Surrogate-model predictions

Interstitial Te diffusion in cuprite Cu$_{2}$O (space group Pn-3m, no. 224) (+2 charge state) was studied in surrogate HSE, where its migration barrier equals 0.6 eV. Se migration by the interstitial mechanism in HfO2 (space group P21/c) (monoclinic, charge -2) was studied in surrogate r²SCAN, where its migration barrier equals 2.01 eV. Within surrogate r²SCAN, the As–vacancy pair moving on the O sublattice in bixbyite Y$_{2}$O$_{3}$ (space group Ia-3, no. 206) (+1 charge state) is found to have a migration barrier of 2.23 eV. Within surrogate r²SCAN, interstitial N diffusion in hcp Co (space group P6$_{3}$/mmc, no. 194) is found to have a migration barrier of 1.16 eV. Within ML-r²SCAN, the Co–vacancy pair moving on the C sublattice in 4H-SiC (space group P6$_{3}$mc, no. 186) (+2 charge state) is found to have a migration barrier of 4.12 eV. Interstitial As diffusion in zinc blende ZnS (space group F-43m, no. 216) (+1 charge state) was studied in ML-predicted r²SCAN, where its migration barrier equals 0.68 eV. Within surrogate r²SCAN, interstitial As diffusion in ordered ferroelectric Hf$_{0.5}$Zr$_{0.5}$O$_{2}$ (space group Pc, no. 7) (+3 charge state) is found to have a migration barrier of 1.93 eV. Within surrogate r²SCAN, the Se–vacancy pair moving on the Ni sublattice in orthorhombic NiSi (space group Pnma, no. 62) is found to have a migration barrier of 2.35 eV. Interstitial Nb diffusion in CdTe (+1 charge state) was studied in estimated HSE, where its migration barrier equals 0.96 eV. The Ta–vacancy pair moving on the Y sublattice in rhombohedral YOF (space group R-3m, no. 166) (-1 charge state) was studied in surrogate r²SCAN, where its migration barrier equals 3.33 eV. Within surrogate HSE, interstitial Mo diffusion in rutile GeO$_{2}$ (space group P4$_{2}$/mnm, no. 136) (+2 charge state) is found to have a migration barrier of 1.46 eV. Within ML-predicted r²SCAN, interstitial Sc diffusion in ZnSe (+3 charge state) is found to have a migration barrier of 1.38 eV. The C–vacancy pair moving on the O sublattice in hexagonal La$_{2}$O$_{3}$ (space group P-3m1, no. 164) (-2 charge state) was studied in ML-estimated r²SCAN, where its migration barrier equals 2.19 eV. I migration by the interstitial mechanism in ZrO2 (space group P21/c) (monoclinic, charge +1) was studied in ML-estimated r²SCAN, where its migration barrier equals 1.83 eV. Within ML-r²SCAN, interstitial Fe diffusion in rutile SnO$_{2}$ (space group P4$_{2}$/mnm, no. 136) (+2 charge state) is found to have a migration barrier of 0.42 eV. Interstitial Cr diffusion in GaAs (neutral) was studied in surrogate r²SCAN, where its migration barrier equals 0.6 eV. Within surrogate r²SCAN, the Si–vacancy pair moving on the Ga sublattice in GaP (-2 charge state) is found to have a migration barrier of 2.56 eV. Within ML-estimated r²SCAN, P migration by the vacancy mechanism in MgO (space group Fm-3m) (rock-salt, on O's site, paired with a vacancy of O, charge +1) is found to have a migration barrier of 2.96 eV. Interstitial Ni diffusion in ZnO (+1 charge state) was studied in ML-estimated r²SCAN, where its migration barrier equals 0.46 eV. The Re–vacancy pair moving on the Al sublattice in θ-Al$_{2}$O$_{3}$ (space group C2/m, no. 12) (-2 charge state) was studied in surrogate r²SCAN, where its migration barrier equals 3.04 eV. Interstitial Ag diffusion in GaN (+1 charge state) was studied in surrogate HSE, where its migration barrier equals 0.68 eV. Within ML-r²SCAN, Sn migration by the interstitial mechanism in LaAlO3 (space group R-3c) (rhombohedral, charge +4) is found to have a migration barrier of 2.26 eV. Interstitial F diffusion in bulk 2H-WS$_{2}$ (space group P6$_{3}$/mmc, no. 194) (+1 charge state) was studied in ML-estimated HSE, where its migration barrier equals 1.66 eV. Zn migration by the interstitial mechanism in Si3N4 (space group P63/m) (β-phase, charge +1) was studied in ML-estimated r²SCAN, where its migration barrier equals 0.13 eV. The N–vacancy pair moving on the O sublattice in bixbyite In$_{2}$O$_{3}$ (space group Ia-3, no. 206) (-1 charge state) was studied in ML-predicted r²SCAN, where its migration barrier equals 2.36 eV. Interstitial Ca diffusion in zinc blende BN (space group F-43m, no. 216) (+2 charge state) was studied in ML-estimated HSE, where its migration barrier equals 2.04 eV. The Re–vacancy pair moving on the Au sublattice in Au was studied in ML-predicted r²SCAN, where its migration barrier equals 1.36 eV. Within ML-predicted r²SCAN, the Cl–vacancy pair moving on the C sublattice in diamond-cubic C (space group Fd-3m, no. 227) (+1 charge state) is found to have a migration barrier of 6.92 eV. The W–vacancy pair moving on the Ga sublattice in β-Ga$_{2}$O$_{3}$ (space group C2/m, no. 12) (neutral) was studied in ML-r²SCAN, where its migration barrier equals 2.97 eV. The Ga–vacancy pair moving on the Pt sublattice in Pt was studied in ML-predicted r²SCAN, where its migration barrier equals 1.19 eV. Lu migration by the interstitial mechanism in Si2N2O (space group Cmc21) (orthorhombic, charge +3) was studied in ML-HSE, where its migration barrier equals 1.41 eV. Within estimated r²SCAN, interstitial S diffusion in InP (-2 charge state) is found to have a migration barrier of 1.12 eV.